Predictions of a model fitted to DFT for possibly hypothetical materials (not first-principles results).

ML-r2SCAN+rVV10 gives rhombohedral ordered Sr₃Te₁.₅SeS₄.₅ (space group R3m, rhombohedral) a formation energy per atom of -1.51 eV per atom. ML-r2SCAN+U predicts that monoclinic Tc₃AlCu₃LaO₁₂ (space group P2₁/m, monoclinic) has a formation energy per atom of -1.96 eV per atom. ML-r2SCAN predicts that Sr5IrAu4 (space group P4/mmm) has a formation energy per atom of -0.61 eV per atom. ML-r2SCAN gives rhombohedral Ga₂Ag₂Sc₂La (space group R-3m, rhombohedral) a formation energy per atom of -0.47 eV per atom. ML-r2SCAN predicts that monoclinic Sc₆C₂NS₃ (space group C2/m, monoclinic) has a formation energy per atom of -1.76 eV per atom. ML-r2SCAN predicts that DyCr6Co6P7 (space group Cm) has a formation energy per atom of -0.59 eV per atom. ML-r2SCAN gives cubic Ir₇Mg₄Si₆ (space group Im-3m, cubic) a formation energy per atom of -0.72 eV per atom. ML-r2SCAN+rVV10 predicts that orthorhombic TiRb₂SeS₂ (space group Cmcm, orthorhombic) has a formation energy per atom of -1.59 eV per atom. ML-r2SCAN+rVV10 predicts that orthorhombic Mn₂PO₄Cl (space group Ama2, orthorhombic) has a formation energy per atom of -2.27 eV per atom. ML-r2SCAN+rVV10 predicts that orthorhombic W₄In₄TlSmO₂₂ (space group Fmm2, orthorhombic) has a formation energy per atom of -2.14 eV per atom. ML-r2SCAN gives Co14NiGe (space group Amm2) a formation energy per atom of 0.02 eV per atom. ML-r2SCAN predicts that CaMgBr4O12 (space group P-42m) has a formation energy per atom of -0.61 eV per atom. ML-r2SCAN predicts that rhombohedral ordered Cu₃PSe₂.₅S₁.₅ (space group R3, rhombohedral) has a formation energy per atom of -0.23 eV per atom. ML-r2SCAN+rVV10 predicts that triclinic C₈H₂₀N₂NiO₆ (space group P1, triclinic) has a formation energy per atom of -0.52 eV per atom. ML-r2SCAN+rVV10 gives monoclinic ordered Sb₂Te₀.₅Se₂.₅ (space group P2₁, monoclinic) a formation energy per atom of -0.23 eV per atom. ML-r2SCAN predicts that orthorhombic Mn₂SrB₆ (space group Immm, orthorhombic) has a formation energy per atom of -0.35 eV per atom.